# Machine-learning estimates for known or invented materials

ML-r²SCAN+rVV10 predicts that monoclinic Ba₂Zn₂Sb₃ (C2/m) (remark: without LO-TO splitting) has a highest zone-center phonon frequency of 196 cm⁻¹.
ML-r²SCAN predicts that tetragonal Sc₂Ni₂Ag (I4/mmm) has a shear modulus of 37.4 GPa.
ML-r²SCAN+rVV10 gives ZrOCl (2L) (remark: this method failed a lab check) a work of separation of 0.230 J/m².
ML-RPBE predicts that the (110) surface of LaAuSb2 (I4/mmm) has an adsorption energy of O by RPBE of -0.44 eV.
ML-r²SCAN+rVV10 predicts that monoclinic Sr₂ZnUSe₆ (C2/m) has a hole mass of 1.09 m_e.
ML-HSE06 gives monoclinic NH₄Zn(NH₃)PO₄ (P2₁/c) an estimated band gap of 6.13 eV.
ML-r²SCAN+rVV10 predicts that non-crystalline AlMgPSiOx (Al:Mg:P:Si = 63:22:10:5) (remark: a learned potential made the glass) has a formation energy of -3.08 eV/atom.
ML-r²SCAN gives tetragonal W₂MoN₃ (P4/mmm) an estimated band gap of 0.00 eV.
ML-r²SCAN+rVV10 gives amorphous Al78Ba19Si3 oxide (remark: a learned potential made the glass) a Young's modulus of 95 GPa.
ML-r²SCAN predicts that rhombohedral Hf₃Co₇Pt₂ (R3̄m) has an estimated band gap of 0.00 eV.
ML-r²SCAN predicts that a (112̄0)-oriented surface of rhombohedral Hf₆NS (R3̄) has an adsorption energy of H by r2SCAN of -1.22 eV.
ML-r²SCAN with HSE06 band edges gives the interface between Sc₅Si₃ and 3C-SiC(001) (remark: this method failed a lab check) an electron barrier of 0.25 eV.
ML-r²SCAN+D3 gives non-crystalline Si–Sb–Te (8 at.% Si, 4 at.% Sb and 88 at.% Te) (remark: a learned potential made the glass) a formation energy of 0.09 eV/atom.
ML-HSE06 on a learned potential's paths gives Rb migration by the vacancy mechanism in Rb2NiO2 (I4/mmm) (charge: 3, path: the easiest) a migration barrier of 0.48 eV.
ML-r²SCAN with HSE06 band edges predicts that a Ce substitutional on Hf in ferroelectric orthorhombic hafnium oxide (under the most favorable growth conditions for the defect) (remark: further charges may be stable) has a formation energy with Fermi level in mid gap of 0.87 eV.
ML-r²SCAN+rVV10 predicts that non-crystalline Ge–As–Te–Se (6 at.% Ge, 12 at.% As, 58 at.% Te and 24 at.% Se) (remark: a learned potential made the glass) has a density of 5.23 g/cm³.
ML-HSE06 gives a N substitutional on Se in cubic Zn₃BeSe₄ (P4̄3m) (remark: further charges may be stable) a transition level above valence band (0/-1) of 0.12 eV.
ML-HSE06 + spin-orbit coupling predicts that CdMgS (Cd fraction 0.3125)/In₀.₀₆₂₅Al₀.₅₆₂₅Ga₀.₃₇₅As₀.₃₇₅Sb₀.₆₂₅ on Zn₀.₆₂₅Cd₀.₃₇₅Se(001) (remark: this method failed a lab check) has an electron barrier from the first layer into the second of 0.37 eV.
ML-HSE06 + spin-orbit coupling predicts that AlGaN (Al fraction 0.125)/In₀.₁₂₅Al₀.₂₅Ga₀.₆₂₅N on GaN(0001) (remark: this method failed a lab check) has a hole barrier from the first layer into the second of -0.08 eV.
ML-r²SCAN+U and HSE06 predicts that triclinic Sr₃MnFe₃Te₄O₁₆ (P1̄) has a static dielectric constant of 12.8.
ML-r²SCAN+rVV10 with HSE06 band edges predicts that monolayer WSi₂N₄ supported on NbS₂ (remark: this method failed a lab check) has an electron barrier of 2.39 eV.
ML-r²SCAN with HSE06 band edges predicts that a missing F atom in tetragonal Ba₂CuF₆ (I4/mmm) (remark: further charges may be stable) has a transition level above valence band (+1/0) of 2.27 eV.
ML-r²SCAN+rVV10 with HSE06 band edges gives the P3̄m1 SrMg₂Sb₂(0001)/R3̄m KSmS₂(0001) interface, fit 3 (remark: 4f levels left out) a valence offset (film less substrate) of -0.31 eV.
ML-r²SCAN with HSE06 band edges gives the interface between ScRe₂ and Si(111), with S segregated at the interface (remark: this method failed a lab check) an electron barrier of 0.32 eV.